ordered Hg0.5Cd0.5S (Pmn2_1), 300 K / ML-r2SCAN+rVV10 / constant-volume heat capacity 1.52 MJ/(m³ K)